Predictions of a model fitted to DFT for real and hypothetical materials.

Crystal & Symmetry & Case & Method & Remark & Result \\
\hline
O$_{5}$Sc$_{2}$Zr & Pnma, no. 62 & bromine at the oxygen position, in the growth that favours it most & ML-r2SCAN with HSE06 band edges & further charges may be stable & E$_{form}$ (E$_{F}$ at midgap) 1.40 eV \\
As$_{2}$Mn$_{6}$NZr & P4/mmm, no. 123 & - & ML-r²SCAN & - & bulk modulus K 95 GPa \\
Ca$_{2}$GeO$_{6}$Ti & P2$_{1}$/c, no. 14 & (10$\bar{1}$) surface & ML-r²SCAN & - & ionisation energy 6.57 eV \\
amorphous Mg47Si39La14 oxide & - & - & ML-r²SCAN & a learned potential made the glass & estimated E$_{g}$ (with band tails) 4.29 eV \\
In$_{14}$Ni$_{5}$Sn$_{7}$Te$_{11}$ & Cmcm, no. 63 & neutral vacant tellurium site, Te-rich & ML-r2SCAN+rVV10 & - & energy of formation 2.09 eV \\
Ba$_{2}$CaO$_{6}$Te & R$\bar{3}$, no. 148 & (0001) surface, from the bulk band edges & ML-HSE06 & - & ionisation energy 4.28 eV \\
MgMn3O4 & P63cm & (11-20) surface, from the bulk band edges & ML-r²SCAN & - & ionisation energy 4.34 eV \\
rutile-structured GeO$_{2}$(100)/Pt(111) interface & - & - & ML-r2SCAN+rVV10 with HSE06 band edges & - & Schottky barrier Φ$_{n}$ 0.17 eV \\